Machine-learning estimates, not calculations

Formula  Theory  Remark  Work of separation [J/m²]
scandium digermanide (010) (Cmcm) on nickel(111) (Fm-3m)  estimated r²SCAN+rVV10  -  3.7
rhodium(111) (Fm-3m) on cadmium diarsenide (100) (I4_122)  estimated r²SCAN+rVV10  this method failed a lab check: work of separation  2.24